Estimates, from a fitted model

Columns: ML-estimated volume per atom [Å³]; ML-estimated melting point [K]
CrFeH4O2F5, 10.12 734
Y7In2I12N (P-1), 35.5 1129
calcium iron fluoride (Ca2FeF7), 13.52 1201
CrH4C7S3I2, 18.13 650
SrMoH8C2N2O4, 10.41 687
lithium nitride (LiN12), 13.20 280
Cu2SbHO3F2, 12.18 842
Mg3Ag2P3HO12, 11.21 1192
Dy5Ir4Sn10, 22.2 1685
H4BiNF4, 10.30 567
Ba3Cu2Fe2O5Se2, 16.99 1556
Sc3GaN, 16.67 2114
K3HW2O8, 16.30 938
CeS0.8Se0.2F, 19.14 1985
potassium lithium europium selenide (KLiEu2Se3), 28.3 1428
potassium tantalum antimonide (K7TaSb4), 38.5 996